| Crystal | Space group | Theory | Remark | Result |
|---|---|---|---|---|
| P1 Pt2 Zn1 | Pmmn | ML-r2SCAN meta-GGA | - | bulk modulus B0 171 GPa |
| amorphous W-Co-Al-Zr (17 at.% Co, 9 at.% Al and 3 at.% Zr, balance W) | - | ML-r2SCAN meta-GGA | a learned potential made the glass; the modulus is about 15% above a fully relaxed glass's | E 200 GPa |